Estimates from a network trained on simulations for possibly hypothetical materials

ML-DFT-HSE06 run on trigonal ZnSbPO6(0001) slab [P-31c], from the bulk band edges finished: VBM depth below vacuum = 8.72 eV
ML-r2SCAN+rVV10 run on orthorhombic PbHfS3(001) slab [Pnma], from the bulk band edges finished: VBM depth below vacuum = 5.83 eV
ML-DFT-r2SCAN run on trigonal LaInTeO6(0001) slab [P312], from the bulk band edges finished: VBM depth below vacuum = 5.30 eV
ML-DFT-HSE06 run on monoclinic KCaPS4(012) slab [P21/m], from the bulk band edges finished: VBM depth below vacuum = 5.64 eV